Surrogate-model predictions

Compound & Theory & Remark & Result \\
\hline
cubic LaZn (110)/rhombohedral Fe$_{2}$O$_{3}$ (01$\bar{1}$2) interface & ML-predicted r2SCAN+rVV10 & this method failed a lab check: work of separation & work of separation (WoS) 2.4 J m⁻² \\
hexagonal AuSn (0001)/trigonal CaCd$_{2}$P$_{2}$ (0001) interface & ML-predicted r2SCAN+rVV10 & this method failed a lab check: work of separation & work of separation (WoS) 1.8 J m⁻² \\
rhombohedral TlErS$_{2}$ (0001)/cubic GaP (111)A interface & ML-predicted r2SCAN+rVV10 & - & work of separation (WoS) 0.4 J m⁻² \\
cubic SrS (100)/orthorhombic BaMgF$_{4}$ (010) interface & ML-predicted r2SCAN+rVV10 & - & work of separation (WoS) 0.7 J m⁻² \\
orthorhombic Ir$_{2}$Si (001)/tetragonal Th$_{2}$N$_{2}$Te (102) interface & ML-predicted r2SCAN+rVV10 & this method failed a lab check: work of separation & work of separation (WoS) 1.8 J m⁻² \\
Pnma LaYO3(100) on Fm-3m K2Te(110) & ML-predicted r2SCAN+rVV10 & - & work of separation (WoS) 0.9 J m⁻² \\
Au (001)/rock salt-type ZrN (110) interface & ML-predicted r2SCAN+rVV10 & this method has passed no lab check, and failed one on pairs that react & interfacial cleavage energy 2.7 J m⁻² \\
R-3m LiRhO2(0001) on Imma Zn2SnO4(011) [spinel (111)] & ML-predicted r2SCAN+rVV10 & - & work of separation (WoS) 1.3 J m⁻² \\
Al (111)/X2 oxyorthosilicate-type Y$_{2}$SiO$_{5}$ ($\bar{1}$11) interface & ML-predicted r2SCAN+rVV10 & this method failed a lab check: a work of adhesion's change between two substrates & interfacial cleavage energy 1.2 J m⁻² \\
cubic ZnS (111)B/cubic Ar (111) interface & ML-predicted r2SCAN+rVV10 & - & work of separation (WoS) 0.1 J m⁻² \\
Ni (111)/orthorhombic perovskite-type LaScO$_{3}$ (010) interface & ML-predicted r2SCAN+rVV10 & this method failed a lab check: a work of adhesion's change between two substrates & interfacial cleavage energy 1.4 J m⁻² \\
hexagonal Nb$_{2}$AlC (0001)/trigonal Rb$_{2}$PtC$_{2}$ (10$\bar{1}$0) interface & ML-predicted r2SCAN+rVV10 & this method failed a lab check: work of separation & work of separation (WoS) 0.5 J m⁻² \\
MAX-phase V$_{2}$GaC (0001)/SiO$_{2}$ (101) (P4$_{1}$2$_{1}$2) interface & ML-predicted r2SCAN+rVV10 & this method failed a lab check: work of separation & work of separation (WoS) 3.2 J m⁻² \\
Heusler Co$_{2}$MnGe (110)/cubic SiC$_{2}$N$_{4}$ (110) interface & ML-predicted r2SCAN+rVV10 & this method failed a lab check: work of separation & work of separation (WoS) 0.9 J m⁻² \\
hexagonal PtSn (10$\bar{1}$0)/rhombohedral KYS$_{2}$ (0001) interface & ML-predicted r2SCAN+rVV10 & this method failed a lab check: work of separation & work of separation (WoS) 0.4 J m⁻² \\
B2 HoRh (110)/orthorhombic LaInO$_{3}$ (100) interface & ML-predicted r2SCAN+rVV10 & this method failed a lab check: work of separation & work of separation (WoS) 2.4 J m⁻² \\
tetragonal Nb$_{3}$B$_{2}$ (100)/xenotime TbPO$_{4}$ (110) interface & ML-predicted r2SCAN+rVV10 & this method failed a lab check: work of separation & work of separation (WoS) 1.6 J m⁻² \\
tetragonal FePt (001)/tetragonal MoO$_{2}$ (001) interface & ML-predicted r2SCAN+rVV10 & - & work of separation (WoS) 2.6 J m⁻² \\
cubic FeS$_{2}$ (100)/rock-salt KF (100) interface & ML-predicted r2SCAN+rVV10 & - & work of separation (WoS) 0.3 J m⁻² \\
α-V$_{3}$S (110)/hexagonal AuSn (10$\bar{1}$1) interface & ML-predicted r2SCAN+rVV10 & - & work of separation (WoS) 2.1 J m⁻² \\
tetragonal YB$_{4}$ (100)/orthorhombic BaTiO$_{3}$ (010) interface & ML-predicted r2SCAN+rVV10 & this method failed a lab check: work of separation & work of separation (WoS) 1.1 J m⁻² \\
rhombohedral Y$_{2}$C (10$\bar{1}$4)/cubic SrF$_{2}$ (111) interface & ML-predicted r2SCAN+rVV10 & this method failed a lab check: work of separation & work of separation (WoS) 0.7 J m⁻² \\
Amm2 KNbO3(100) on P4/nmm SrTiN2(001) & ML-predicted r2SCAN+rVV10 & - & work of separation (WoS) 0.6 J m⁻² \\
hcp Tl (0001)/zircon-type YVO$_{4}$ (100) interface & ML-predicted r2SCAN+rVV10 & this method failed a lab check: work of separation & work of separation (WoS) 0.5 J m⁻² \\
fcc Pt (111)/TiO$_{2}$ (101) (I4$_{1}$/amd) interface & ML-predicted r2SCAN+rVV10 & this method failed a lab check: work of separation & work of separation (WoS) 0.9 J m⁻² \\
hexagonal ZrB$_{2}$ (10$\bar{1}$1)/antifluorite K$_{2}$S (110) interface & ML-predicted r2SCAN+rVV10 & this method failed a lab check: work of separation & work of separation (WoS) 0.9 J m⁻² \\
C15 YNi$_{2}$ (110)/monoclinic HfSe$_{3}$ (10$\bar{1}$) interface & ML-predicted r2SCAN+rVV10 & this method failed a lab check: work of separation & work of separation (WoS) 2.8 J m⁻² \\
P42/mnm RuO2(110) on Fm-3m CaTe(100) & ML-predicted r2SCAN+rVV10 & this method failed a lab check: work of separation & work of separation (WoS) 1.1 J m⁻² \\
orthorhombic Cu$_{3}$Ge (100)/orthorhombic Ti$_{6}$Ge$_{5}$ (110) interface & ML-predicted r2SCAN+rVV10 & - & work of separation (WoS) 3 J m⁻² \\
antifluorite Ir$_{2}$P (100)/cubic RbF (100) interface & ML-predicted r2SCAN+rVV10 & this method failed a lab check: work of separation & work of separation (WoS) 0.5 J m⁻² \\
CuZn (110)/Ta-terminated aluminium diboride-type TaB$_{2}$ (0001) interface & ML-predicted r2SCAN+rVV10 & this method has passed no lab check, and failed one on pairs that react & interfacial cleavage energy 4 J m⁻² \\
C15 YPt$_{2}$ (110)/cubic MgAg (110) interface & ML-predicted r2SCAN+rVV10 & - & work of separation (WoS) 2.7 J m⁻² \\